# Surrogate-model predictions

compound, space group, functional, remark, result
monoclinic Cu₂V₃O₈, C2/m, ML-r2SCAN+U, -, hole effective mass 3.3 m_e
TaN (101̄0) (P6̄m2)/orthorhombic Mg₂SiO₄ (100) junction, -, ML-r2SCAN+rVV10, this method failed a lab check, separation work 0.85 J m⁻²